Surrogate-model predictions

monoclinic Ga2O3, Ba_{Ga}-Sn_{Ga} pair by ML-hybrid DFT (HSE06) → binding energy (Fermi energy at mid-gap, energy cost of separating the pair) 0.38 eV
2H-WS2 in P63/mmc, Ag on W's site next to Cd on W's site by estimated hybrid DFT (HSE06) → binding energy (neutral defects, energy cost of separating the pair) 0.83 eV
β-Si3N4 in P63/m, Sr on Si's site next to interstitial vanadium (V, which isn't a vacancy) by ML-hybrid DFT (HSE06) (remark: shallow levels aren't counted) → (1+/2+) thermodynamic transition level above the valence band edge 0.47 eV
Si-I, C_{Si}-Mn_{i} pair by surrogate hybrid DFT (HSE06) (remark: shallow levels aren't counted) → (1+/2+) thermodynamic transition level above the valence band edge 0.25 eV
h-BN in P63/mmc, B on N's site next to Y on B's site by ML-predicted hybrid DFT (HSE06) (remark: shallow levels aren't counted) → (2−/1−) thermodynamic transition level above the valence band edge 4.5 eV
BAs in F-43m, no. 216, vacancy-mediated Ta diffusion on the B sublattice, zinc-blende, q = -2 by ML-predicted DFT (r2SCAN) → migration barrier 3.43 eV
HfO2 in P21/c, Ni migration by the interstitial mechanism, monoclinic, charge +3 by ML-DFT (r2SCAN) → migration barrier 3.58 eV
sinoite (Si2N2O), Mg_{Si}-Y_{Si} pair by ML-predicted hybrid DFT (HSE06) → binding energy ((Mg_{Si}–Y_{Si})¹⁻ formed from Mg_{Si}¹⁻ + Y_{Si}⁰, energy cost of separating the pair) 0.92 eV
InGaZnO4 in P2/m, no. 10, La_{Zn}-F_{i} pair, modeled as an ordered alloy by ML-predicted hybrid DFT (HSE06) → binding energy (Fermi energy at mid-gap, energy cost of separating the pair) 0.96 eV
quartz-type GeO2, Al_{Ge}-Si_{O} pair by ML-hybrid DFT (HSE06) (remark: shallow levels aren't counted) → (2+/3+) thermodynamic transition level above the valence band edge 2.18 eV
baddeleyite (ZrO2), Co_{i}-Ni_{i} pair by surrogate hybrid DFT (HSE06) → binding energy (neutral defects, energy cost of separating the pair) 0.38 eV
α-Al2O3 in R-3c, no. 167, Re_{Al}-H_{i} pair by ML-predicted hybrid DFT (HSE06) (remark: shallow levels aren't counted) → (1+/2+) thermodynamic transition level above the valence band edge 3.78 eV
ZnSe in F-43m, Au migration by the interstitial mechanism, zinc-blende, charge -1 by ML-predicted DFT (r2SCAN) → migration barrier 0.76 eV
AlAs in F-43m, no. 216, vacancy-mediated Se diffusion on the As sublattice, zinc-blende, q = 0 by ML-hybrid DFT (HSE06) → migration barrier 2.7 eV
Y2O3 in Ia-3, no. 206, vacancy-mediated Li diffusion on the Y sublattice, bixbyite, q = -5 by ML-estimated DFT (r2SCAN) → migration barrier 1.88 eV
diamond (C), P_{C}-Na_{i} pair by ML-hybrid DFT (HSE06) → binding energy ((P_{C}–Na_{i})⁰ formed from P_{C}⁰ + Na_{i}¹⁺ + e⁻, energy cost of separating the pair) 1.39 eV
hexagonal GaN, Be_{i}-H_{i} pair by estimated hybrid DFT (HSE06) → binding energy (Fermi energy at mid-gap, energy cost of separating the pair) -0.4 eV
CaF2 in Fm-3m, Cl on F's site next to Mg on Ca's site by ML-predicted hybrid DFT (HSE06) → binding energy ((Cl_{F}–Mg_{Ca})⁰ formed from Cl_{F}⁰ + Mg_{Ca}⁰, energy cost of separating the pair) 0.75 eV
alpha-quartz SiO2, Be_{Si}-P_{Si} pair by ML-predicted hybrid DFT (HSE06) (remark: shallow levels aren't counted) → (3−/1−) thermodynamic transition level above the valence band edge 7.64 eV
zinc-blende SiC, O_{C}-Ru_{C} pair by surrogate hybrid DFT (HSE06) → binding energy ((O_{C}–Ru_{C})⁶⁺ formed from O_{C}²⁺ + Ru_{C}⁴⁺, energy cost of separating the pair) -2.49 eV
MgO in Fm-3m, Mn on Mg's site next to Te on O's site by surrogate hybrid DFT (HSE06) (remark: shallow levels aren't counted) → (4+/5+) thermodynamic transition level above the valence band edge 0.02 eV
ZnO in P6_3mc, no. 186, Ru diffusing interstitially, wurtzite, q = +4 by ML-predicted DFT (r2SCAN) → migration barrier 1.42 eV
Ge in Fd-3m, no. 227, Mn diffusing interstitially, diamond-cubic, q = +1 by ML-hybrid DFT (HSE06) → migration barrier 0.41 eV
w-AlN, Mn_{Al}-Sn_{Al} pair by ML-hybrid DFT (HSE06) → binding energy ((Mn_{Al}–Sn_{Al})¹⁺ formed from Mn_{Al}⁰ + Sn_{Al}¹⁺, energy cost of separating the pair) 0.09 eV